Properties predicted by machine learning for known or invented materials:

TiO2(101) [I41/amd] covered by hexagonal Ti2GaN(0001); ML-r²SCAN+rVV10 with HSE06 band edges (remark: this method failed a lab check); Schottky barrier height for electrons 0.06 eV
orthorhombic CaSO4(010) covered by hexagonal NbN(10-10); ML-r²SCAN+rVV10 with HSE06 band edges (remark: this method failed a lab check); Schottky barrier height for electrons 5.14 eV